Rough figures, taken from calculations and perturbed at random.

Entry for a C self-interstitial paired with Ge incorporated on the Si sublattice (C_i–Ge_Si) in 4H-CSi: approximate HSE complex binding energy for neutral pair from neutral constituents (positive means attraction) = -0.13 eV.
The predicted conduction band lineup (PtO2 measured from GeBi2Te4) for PtO2 on GeBi2Te4, using approximate r2SCAN+rVV10 with HSE06 band edges, is 0.8 eV.
The approximate r²SCAN E_m along [0 1 0] for He interstitial migration in Ga2O3 (C2/m, β-phase, q=0) is about 0.34 eV.
System: the Ni–vacancy pair moving on the Rh sublattice in Rh (Fm-3m, fcc); functional: approximate r²SCAN; binding energy of the solute-vacancy pair (positive when bound): 0.06 eV.
When Mg migration by the vacancy mechanism in ZnO (P63mc, wurtzite, on Zn's site, paired with a vacancy of Zn, charge -2) is treated with approximate HSE, the migration barrier in the (0 0 1) plane is about 0.72 eV.
For a system consisting of Na in an interfacial interstitial site of the Ge-on-Si0.25Ge0.75(001) heterostructure (1.59×10¹⁴ atoms/cm²) (remark: the alloy is an ordered stand-in), the approximate r²SCAN segregation energy from bulk Ge is about 0.0 eV.
The approximate r²SCAN prediction for the lowest energy found at a separation of 4.91 Å relative to the nearest-neighbor pair (charge state +2) of Sn on Ga's site next to Sn on In's site in InGaZnO4 (P2/m, an ordered alloy) is -0.13 eV.
Here the three-dimensional migration energy for the Cr–vacancy pair moving on the Ta sublattice in Ta (Im-3m, bcc) is given by approximate r²SCAN as 1.01 eV.
The approximate r2SCAN+rVV10 prediction for the work of separation of a film of hexagonal La(0001) on Sc2O2S(0001) (remark: this method failed a lab check: work of separation) is about 1.31 J m⁻².
Note that the approximate r2SCAN (VASP, on a learned potential's structure, cutoff ev: 450, mesh ang: 32, semicore: True) GB segregation energy E_seg per defect for the W Σ9(114) GB with P and C interstitials at sites 1 and 3, respectively is -2.56 eV.
The E_m along [0 1 0] for vanadium interstitial migration in Al2O3 (C2/m, θ-phase, q=+3, unpaired electrons: 2), according to approximate HSE, is about 0.44 eV.
According to approximate PBE0, the (4+/3+) level relative to the valence band maximum for N incorporated on the O sublattice paired with N incorporated on the O sublattice (NO–NO) in B1 MgO (remark: N_O–N_O(+4) may not be converged) equals 0.74 eV.
Density functional theory with approximate r²SCAN puts the partitioning energy (bulk In0.5Al0.5As minus bulk In0.5Ga0.5As) for the In0.5Al0.5As/In0.5Ga0.5As(001) heterojunction with an interfacial H interstitial (1.44×10¹⁴ atoms/cm²) at 0.2 eV.
